* film of CuAu (101) on SiO2 (0001) (quartz type): ML-r2SCAN+rVV10 (remark: this method failed a lab check) ideal work of separation 0.33 J/m2
* film of Sc (0001) on sinoite-structured Si2N2O (110): ML-r2SCAN+rVV10 (remark: this method failed a lab check) ideal work of separation 2.95 J/m2
* film of RuAl (110) on Zr-terminated orthorhombic perovskite-structured CaZrO3 (010): ML-r2SCAN+rVV10 (remark: this method failed a lab check) ideal work of separation 1.57 J/m2
* Zn(0001) on BaSO4(100) (baryte structure): ML-r2SCAN+rVV10 (remark: this method failed a lab check) ideal work of separation 0.35 J/m2
* CoAl(110) on In2O3(110) (bixbyite structure): ML-r2SCAN+rVV10 (remark: this method failed a lab check) ideal work of separation 2.04 J/m2
* In(101) on TaB(101) (CrB structure): ML-r2SCAN+rVV10 (remark: this method failed a lab check) ideal work of separation 2.32 J/m2
* film of CuPd (110) on orthorhombic perovskite-structured CaSnO3 (001): ML-r2SCAN+rVV10 (remark: this method failed a lab check) ideal work of separation 1.55 J/m2
* Ba(110) on MoN(10−10) (δ-MoN structure): ML-r2SCAN+rVV10 (remark: this method failed a lab check) ideal work of separation 1.88 J/m2